Estimated by a model fitted to DFT

Crystal, Method, Remark, Interface separation energy [J m-2]
hexagonal InGaO3(10-12)/tetragonal Ba2HfS4(001), ML-estimated r²SCAN+rVV10, -, 0.7
Pnma Ru2Si(001) on R-3m CsICl2(01-12), ML-estimated r²SCAN+rVV10, this method failed a lab check: work of separation, 1.5
rhombohedral RbTmO2(10-14)/orthorhombic Y3TaO7(100), ML-estimated r²SCAN+rVV10, -, 1.4
trigonal Te(10-10)/orthorhombic CaH2(011), ML-estimated r²SCAN+rVV10, -, 0.4
P-1 Mg2V2O7(001) on P21/c BaO2H2(001), ML-estimated r²SCAN+rVV10, -, 1.2
α-V3S(110)/cubic TbHg(111), ML-estimated r²SCAN+rVV10, -, 2.6
anti-ThCr2Si2-type Gd2BiO2(001)/hexagonal Zr5Al3C(10-10), ML-estimated r²SCAN+rVV10, -, 2.5
fcc Pb(100)/monoclinic ScNbO4(110), ML-estimated r²SCAN+rVV10, this method failed a lab check: work of separation, 0.4
Pbam Y4C5(100) on P4/mmm CoPt(100), ML-estimated r²SCAN+rVV10, -, 2.5
rhombohedral KDyS2(0001)/orthorhombic KAuO2(001), ML-estimated r²SCAN+rVV10, -, 0.8
cubic Li2Se(110)/orthorhombic SrHfO3(001), ML-estimated r²SCAN+rVV10, -, 1.4
L12 VRh3(110)/rhombohedral Y2C(0001), ML-estimated r²SCAN+rVV10, -, 3.7
orthorhombic CoGe2(110)/hexagonal Ta2AlC(0001), ML-estimated r²SCAN+rVV10, -, 4.8
CsCl-type TbZn(100)/cubic YPd3(100), ML-estimated r²SCAN+rVV10, -, 3.8
P6/mmm ScB2(11-20) on Cmcm ZrSi2(001), ML-estimated r²SCAN+rVV10, -, 3.1
P42/mnm MgH2(100) on Pnma GeSe(001), ML-estimated r²SCAN+rVV10, -, 0.3
cubic BaSnO3(110)/cubic Cu3TaSe4(110), ML-estimated r²SCAN+rVV10, -, 1
orthorhombic Nb3B4(001)/SiC(110) [F-43m], ML-estimated r²SCAN+rVV10, this method failed a lab check: work of separation, 4.3
orthorhombic HfSi2(010)/cubic NbO(100), ML-estimated r²SCAN+rVV10, -, 3.9
cubic ZnSe(111)B/antifluorite Na2O(111), ML-estimated r²SCAN+rVV10, -, 1.2
P4/mmm FePt(100) on Ibam Ba2ZnBi2(011), ML-estimated r²SCAN+rVV10, this method failed a lab check: work of separation, 2
Pnnm FeSe2(001) on R-3 MgPdF6(0001), ML-estimated r²SCAN+rVV10, -, 1.5
Pnma TiB(001) on F-43m CdTe(110), ML-estimated r²SCAN+rVV10, this method failed a lab check: work of separation, 1.7
orthorhombic TlF(100)/trigonal BaMg2P2(0001), ML-estimated r²SCAN+rVV10, -, 0.6